Estimated by a model fitted to DFT

We ran surrogate r²SCAN+rVV10 on R-3m LaCuO2(01-12) on Fm-3m MgSe(100) and found that its work of separation is 1.03 J/m².
When the Ti3InN(111)/Nb5N6(0001) interface is calculated with surrogate r²SCAN+rVV10, the work of separation is 2.4 J/m².
We ran surrogate r²SCAN+rVV10 on the PtGe(101)/SrAgP(10-12) interface (remark: this method failed a lab check: work of separation) and found that its work of separation is 1.76 J/m².
When the PtIn2(110)/SnF3(100) interface is calculated with surrogate r²SCAN+rVV10 (remark: this method failed a lab check: work of separation), the work of separation is 0.38 J/m².
When the Mo2N(100)/Tc(10-10) interface is calculated with surrogate r²SCAN+rVV10, the work of separation is 4.29 J/m².
We ran surrogate r²SCAN+rVV10 on the YbHg(110)/Ca4Bi2O(001) interface (remark: this method failed a lab check: work of separation) and found that its work of separation is 0.94 J/m².
We ran surrogate r²SCAN+rVV10 on the Ta5Si3(101)/Pt3Si(11-1) interface and found that its work of separation is 4.54 J/m².
When P63/mmc Ti3Al(0001) on R-3m RbLuO2(0001) is calculated with surrogate r²SCAN+rVV10 (remark: this method failed a lab check: work of separation), the work of separation is 0.48 J/m².